Surrogate-model predictions

At the ML-estimated r2SCAN+rVV10 level, P63/mcm Zr5Al3C(0001) on C2/m As2Te3(001) (remark: this method failed a lab check: work of separation) shows a work of separation of 2.88 J/m². According to ML-estimated r2SCAN+rVV10, a Pt (110) [Fm-3m]/Tb₂O₂Te (103) [I4/mmm] stack (remark: this method failed a lab check: work of separation) has a work of separation of 2.35 J/m². According to ML-estimated r2SCAN+rVV10, Im-3m K(100) on R32 Ni3Se2(10-11) has a work of separation of 1.09 J/m². According to ML-estimated r2SCAN+rVV10, Ca (001)/CuAl2-type Mo₂B (101) (remark: this method has passed no lab check, and failed one on pairs that react) has a work of separation of 2.19 J/m². According to ML-estimated r2SCAN+rVV10, a CdBr₂ (0001) [P6₃mc] [4H polytype]/RbLaSe₂ (0001) [R-3m] stack has a work of separation of 0.17 J/m². At the ML-estimated r2SCAN+rVV10 level, a GaP (110) [F-43m]/Ca₃GeO (121) [Imma] stack shows a work of separation of 1.18 J/m². According to ML-estimated r2SCAN+rVV10, an YH₂ (111) [Fm-3m]/TiH₂ (101) [I4/mmm] stack has a work of separation of 1.35 J/m². At the ML-estimated r2SCAN+rVV10 level, Im-3m Mo(110) on P4/mmm TiAlN2(001) [rock salt (100)] shows a work of separation of 3.25 J/m². According to ML-estimated r2SCAN+rVV10, a RhTe (10-10) [P6₃/mmc]/MoO₂ (010) [P2₁/c] stack has a work of separation of 0.38 J/m². At the ML-estimated r2SCAN+rVV10 level, an Ag (110) [Fm-3m]/ThRh₃ (111) [Pm-3m] stack shows a work of separation of 2.46 J/m². According to ML-estimated r2SCAN+rVV10, F-43m CdS(100) on Fm-3m PbSe(100) has a work of separation of 0.65 J/m². At the ML-estimated r2SCAN+rVV10 level, a ThTe (111) [Pm-3m]/PrMg₂ (111) [Fd-3m] stack shows a work of separation of 1.73 J/m². According to ML-estimated r2SCAN+rVV10, RuAl (110)/zircon-type HfSiO₄ (100) (remark: this method failed a lab check: a work of adhesion's change between two substrates) has a work of separation of 1.01 J/m². According to ML-estimated r2SCAN+rVV10, a Cr₃C (011) [Pnma]/YScO₃ (100) [Pnma] stack (remark: this method failed a lab check: work of separation) has a work of separation of 2.51 J/m². According to ML-estimated r2SCAN+rVV10, a Zr (10-10) [P6₃/mmc]/Ta₂N (10-10) [P-31m] stack has a work of separation of 4.62 J/m². According to ML-estimated r2SCAN+rVV10, a LaGa₂ (10-11) [P6/mmm]/PtTe (0001) [R-3m] stack has a work of separation of 1.14 J/m². At the ML-estimated r2SCAN+rVV10 level, Pmmn Ag3Sn(100) on F-43m InAs(110) (remark: this method failed a lab check: work of separation) shows a work of separation of 1.02 J/m². According to ML-estimated r2SCAN+rVV10, a CdF₂ (110) [Fm-3m]/Bi₂Te₂S (0001) [R-3m] stack has a work of separation of 0.37 J/m². At the ML-estimated r2SCAN+rVV10 level, a Cu₃Au (100) [Pm-3m]/NbB₂ (0001) [P6/mmm] stack shows a work of separation of 4.49 J/m². According to ML-estimated r2SCAN+rVV10, a MgTiO₃ (01-12) [R-3]/RbAgO (110) [I4/mmm] stack has a work of separation of 0.62 J/m². According to ML-estimated r2SCAN+rVV10, a ThNi₂ (10-10) [P6/mmm]/Co₂B (110) [I4/mcm] stack has a work of separation of 4.56 J/m². According to ML-estimated r2SCAN+rVV10, a SmSI (0001) [R-3m]/Na₂HgO₂ (001) [I4/mmm] stack has a work of separation of 0.23 J/m². According to ML-estimated r2SCAN+rVV10, a W (111) [Im-3m]/Li (110) [Im-3m] stack has a work of separation of 2.5 J/m². According to ML-estimated r2SCAN+rVV10, I41/amd YSi2(001) on C2/m TaSb2(20-1) has a work of separation of 1.27 J/m². At the ML-estimated r2SCAN+rVV10 level, an InSe (0001) [P6₃/mmc]/CaO₂H₂ (0001) [P-3m1] stack shows a work of separation of 0.21 J/m². According to ML-estimated r2SCAN+rVV10, a BaAg₅ (10-10) [P6/mmm]/Au (111) [Fm-3m] stack has a work of separation of 2.05 J/m². According to ML-estimated r2SCAN+rVV10, a Ga₂Te₅ (100) [I4/m]/Ba₂NF (01-12) [R-3m] stack has a work of separation of 0.59 J/m². At the ML-estimated r2SCAN+rVV10 level, a Pb (100) [Fm-3m]/ZrSiSe (001) [P4/nmm] stack shows a work of separation of 0.56 J/m². At the ML-estimated r2SCAN+rVV10 level, a TiAlN₂ (001) [P4/mmm] [rock salt (100)]/K (100) [Im-3m] stack shows a work of separation of 0.38 J/m². According to ML-estimated r2SCAN+rVV10, a TaB₂ (0001) [P6/mmm]/ZrRh₃ (111) [Pm-3m] stack has a work of separation of 5.53 J/m². According to ML-estimated r2SCAN+rVV10, a TaIr₃ (110) [Pm-3m]/SrTl (111) [Pm-3m] stack has a work of separation of 3.01 J/m². At the ML-estimated r2SCAN+rVV10 level, P42/m PdS(110) on F-43m BP(110) shows a work of separation of 1.4 J/m².